Machine-learning estimates, not calculations

ML-predicted r2SCAN run on CdTe [F-43m], interstitial hafnium diffusion, zinc-blende, charge 0 finished: activation energy for migration = 1.14 eV
ML-r2SCAN run on hafnon, HfSiO4, Mn_int in the +2 charge state finished: migration enthalpy = 0.41 eV
ML-predicted HSE06 run on rhombohedral YOF, Mn_Y–V_Y pair [+1] finished: migration energy = 3.33 eV
surrogate r2SCAN run on Ga2O3, -1 state of As on the O site paired with a O vacancy, β-phase finished: diffusion barrier = 3.7 eV
ML-predicted r2SCAN run on HfO2 [P21/c], C_O–V_O pair with charge -2, monoclinic finished: rate-limiting migration barrier = 3.23 eV
ML-HSE06 run on silicon, Zr_Si–V_Si complex carrying total charge 0 finished: rate-limiting migration barrier = 2.31 eV
ML-predicted r2SCAN run on hexagonal La2O3, +3 state of Br_O + V_O complex finished: kinetic barrier to long-range diffusion = 1.7 eV
surrogate r2SCAN run on CaF2 [Fm-3m], +3 state of diffusing Ta interstitials, fluorite-type finished: diffusion barrier = 2.16 eV
ML-estimated r2SCAN run on GaSb, Pt on interstitial sites in the 0 charge state, zinc-blende finished: long-range migration barrier = 0.48 eV
estimated r2SCAN run on α-quartz SiO2, 0 state of interstitial Hf atoms finished: long-range migration barrier = 1.37 eV
ML-predicted r2SCAN run on Al2O3 [C2/m], Sb migration by the interstitial mechanism, θ-phase, charge +1 finished: migration barrier = 0.55 eV
estimated r2SCAN run on zircon, ZrSiO4, Sb interstitial with charge -1 finished: migration energy = 0.48 eV
surrogate HSE06 run on BN, I atom at an interstitial site [+3], hexagonal finished: diffusion barrier = 0.73 eV
ML-predicted r2SCAN run on 4H-SiC, Zr_i^+1 finished: migration energy = 2.35 eV
estimated r2SCAN run on rutile GeO2, interstitial P atoms, q = -1 finished: migration barrier = 1.47 eV
ML-r2SCAN run on TaC [Fm-3m], vacancy-mediated Cd_C (V_C partner), rock-salt finished: migration barrier = 4.26 eV